Learned estimates of DFT results (not first-principles results):

ML-GGA-PBEsol run on Fe4RuSi5 (space group No. 51) finished: predicted energy band gap = 0.00 eV
ML-r²SCAN run on amorphous Co67Y24C5Cr4 (remark: a learned potential made the glass) finished: ρ = 6.89 g/cm^3
ML-r2SCAN+U run on Ca2PuCr2F14 (space group Fm-3m) finished: average electron effective mass = 21.3 m_0
ML-r²SCAN run on CsCuC2 (space group P4/mmm) (remark: without LO-TO splitting) finished: highest optical phonon frequency at Γ = 2024 cm-1
ML-HSE run on Sr(PF6)F (space group No. 2) finished: predicted energy band gap = 9.18 eV
ML-r2SCAN+rVV10 with HSE06 band edges run on AgMg(110) on NaCl(001) (rock salt structure) finished: electron Schottky barrier = 2.38 eV
ML-HSE06 + SOC run on junction between InxAl1−xAs (x = 0.125) and Zn0.6875Cd0.3125S0.3125Se0.6875, coherently strained to (001)-oriented Zn0.625Cd0.375Se (remark: this method failed a lab check) finished: barrier height for holes going from the first layer to the second layer = 0.62 eV
ML-HSE run on Hf2SiO6 (space group No. 46), dysprosium-for-hafnium substitution (remark: further charges may be stable; 4f levels left out) finished: (1-/0) defect level above the top of the valence band = 0.71 eV